These calculated values have been blurred a little, so none is exact.

The approximate r2SCAN data give the upper limit on E_mig for 3D diffusion for Beᵢ migration in 4H-SiC (doubly positive) as about 2.8 eV.
What does approximate r2SCAN give for the interface segregation energy with respect to a bulk-like site in Al₀.₅Ga₀.₅As of Zn incorporated on Al or Ga sites at the Al₀.₅Ga₀.₅As/GaAs(001) heterojunction interface (1.56×10¹⁴ per cm²)? about -0.09 eV.
The approximate r2SCAN prediction for the interface segregation energy with respect to a bulk-like site in Si₀.₅Ge₀.₅ of Be_Ge or Be_Si at the Si₀.₅Ge₀.₅/Si(110) interface (1.19×10¹⁴ per cm²) (remark: the alloy is an ordered stand-in) is about 0.06 eV.
When Sb in Ti at 450 K is treated with approximate r2SCAN, the E_seg,min is -0.40 eV.
The entry for Pr₀.₈Hf₀.₂O₁.₆ on 4H-SiC (remark: a learned potential made the glass; 4f levels left out) records the approximate r2SCAN with hybrid band edges hole tunneling barrier as about 2.33 eV.
The predicted maximum saddle-point energy of jumps in which the solute moves for migration of the S_{O}–V_{O} pair in rutile GeO₂ (net charge 0), using approximate r2SCAN, is about 1.89 eV.
Approximate r2SCAN metastable (−/2−) double acceptor level above the valence band for S on O's site next to W on Hf's site in monoclinic HfO2 (P21/c) (remark: a level of S_O–W_Hf may be missing): 4.6 eV.
In the approximate r2SCAN (VASP, relaxed, k points: 3) description of P_Si at the a-Ti₀.₅₀Si₀.₅₀/Si interface (wide sample 4, layer 1, site 6, nearest neighbors: 4 Ti, 3 Si), the segregation energy with respect to a bulk site is -1.0 eV.
Within the approximate r2SCAN+rVV10 approximation, the work of separation (WoS) for the interface between Cu(111) and LaInO₃(001) (remark: this method failed a lab check: a work of adhesion's change between two substrates) takes the value 1.4 J/m^2.
Note on Fe in place of Al or Ga at the interface of Al0.5Ga0.5As on GaAs(001) (1.56×10¹⁴ per cm²): interface segregation energy with respect to a bulk-like site in Al₀.₅Ga₀.₅As with approximate r2SCAN is 0.0 eV.
Checked the approximate r2SCAN+rVV10 with HSE06 band edges valence band offset of MoS₂ with respect to arsenene for a vertical arsenene/MoS₂ heterostructure of monolayers (remark: this method failed a lab check: barrier for holes) and got about -0.35 eV.
